Estimated by a model fitted to DFT

Formula  Theory  Remark  Work of separation [J/m²]
Zr(0001) (P6_3/mmc) deposited on Ti3Al(10-10) (P6_3/mmc)  ML-r2SCAN+rVV10  -  3.93
Pa-3 PdSb2(100) on R-3m NaScO2(10-14)  ML-r2SCAN+rVV10  this method failed a lab check: work of separation  0.43
BaMoO4(001) (I4_1/a) deposited on LiF(100) (Fm-3m)  ML-r2SCAN+rVV10  -  0.46
I4/mmm In(101) on P6/mmm YB2(10-10)  ML-r2SCAN+rVV10  -  2.46